Surrogate-model predictions for real and hypothetical materials (not first-principles results)

With ML-RPBE, we obtain for the (20-1) surface of Ti2Pt3Ag [C2/m] a ΔE_N (RPBE) of -0.50 eV.
Calculations on an InAs0.75P0.25/In0.1875Al0.8125As0.6875Sb0.3125 heterostructure on a (110) InAs substrate with ML-HSE06 with spin–orbit coupling (remark: this method failed a lab check) yield a valence band lineup (InAs0.75P0.25 measured from In0.1875Al0.8125As0.6875Sb0.3125) of -0.13 eV.
Calculations on the (0001) surface of In3Ge2 [P-3] with ML-RPBE yield an OH adsorption energy (RPBE) of 0.12 eV.
With ML-r²SCAN, we obtain for a (20-1) slab of monoclinic Zr8SBr2 [C2/m, #12] an E_vac − E_F of 3.55 eV.
With ML-r2SCAN+rVV10, we obtain for trigonal Y3O4 [P-3m1, #164] a compression modulus of 128 GPa.
With an ML model of a dielectric-dependent hybrid with spin–orbit coupling, we obtain for a BaHf0.5Ti0.5O3/PbTiO3 heterostructure on a (001) PbSnO3 substrate (remark: this method failed a lab check) a valence band lineup (BaHf0.5Ti0.5O3 measured from PbTiO3) of -1.14 eV.
With ML-r2SCAN+rVV10 with HSE06 band edges, we obtain for the hexagonal Ti(0001)/orthorhombic Na3AgO2(001) interface (remark: this method failed a lab check) an electron Schottky barrier of 0.49 eV.
With ML-r2SCAN+rVV10, we obtain for GeCl4 [P21/c] a compression modulus of 8.6 GPa.
Calculations on cubic Sc4Si3Te12 [I-43d, #220] with ML-HSE06 yield a predicted band gap of 1.24 eV.
With ML-r²SCAN, we obtain for cubic CdCa7SrBa7S16 [Fd-3m, #227] a shear modulus G of 28.8 GPa.
With ML-r2SCAN+rVV10, we obtain for rhombohedral Sb2Te3(0001) with a tetragonal MoO2(100) overlayer (remark: this method failed a lab check) a separation work of 0.23 J m-2.
With ML-r2SCAN+rVV10, we obtain for Mg2O(CN2) [I-4] an electron band mass of 0.66 m0.